Surrogate-model predictions for materials that may not exist (not first-principles results):

Within ML-hybrid DFT (HSE06), Te2NiO9 (P2, no. 3) is found to have a net spin moment of 0.001 μB/atom.